Surrogate-model predictions

formula	method	remark	interface separation energy [J m⁻²]
Nb$_{3}$B$_{4}$ (001) (Immm)/LuNbO$_{4}$ (010) (C2/c)	surrogate r2SCAN+rVV10	this method failed a lab check: work of separation	1.8
P63/mmc V2AlC(0001) on Fm-3m PbS(100)	surrogate r2SCAN+rVV10	this method failed a lab check: work of separation	3.2